Estimates, from a fitted model

Columns: ML-estimated Debye temperature [K]; ML-estimated hardness [GPa]; ML-estimated bulk modulus [GPa]; ML-estimated melting point [K]
Sc0.82B0.18Mn2, 441 8 125 1500
Pnma SrRhB, 282 5.2 83 1500
As2Ca3Cu4Fe2Sb4, 239 3.2 65 1200
Nb0.39Mo0.61, 391 4.1 228 2500
BaIr2As0.02P1.98, 285 7.0 95 2000
Os2Si2Ta, 286 11 258 2200
P63/mmc PrAlZn, 304 4.0 63 1300
GeLuSc, 310 4.8 82 2200
Au13Ba, 155 1.9 130 1300
AgGeY, 336 4.0 93 1800
SrY2, 191 0.79 26.4 1200
Au0.24Pt0.76Te2, 197 1.8 61 1200
AgFRuSi, 287 4.7 127 1200
Rh1.0476Ti0.0324Ge, 333 6.2 167 1500
HfPd2Al0.6Sn0.4, 203 4.7 154 1800
Nd5Bi3, 181 2.2 58 2000
Zr3In0.45Ga0.55, 308 5.3 98 1800
manganese monobromide, 178 1.1 23.1 1000
B2PAu5, 165 3.9 123 990
LaNi4Sn, 285 5.9 122 1500
Gd2Cu0.81Y0.19, 174 1.7 42.4 1000
B2SSr, 472 7.9 82 1900
BaPt4Si12, 341 9 136 1500
CuMgNi, 358 5.0 105 1100